Crystal & Method & Remark & Φ$_m$,eff [eV] \\
\hline
a-Al$_2$O$_3$–Al$_3$Ni interface, with 7 O/nm² at the interface & ML-r2SCAN & a learned potential made the glass; this method failed a lab check & 3.56 \\
a-Al$_2$O$_3$–crystalline Pt$_3$ZrN$_4$ interface & ML-r2SCAN & a learned potential made the glass; this method failed a lab check & 4.67 \\
a-SiO$_2$–crystalline Zr$_3$HfN$_4$ interface & ML-r2SCAN & a learned potential made the glass; this method failed a lab check & 3.53 \\
a-HfO$_2$–crystalline IrC interface, with 4.5 O/nm² at the interface & ML-r2SCAN & a learned potential made the glass; this method failed a lab check & 5.07 \\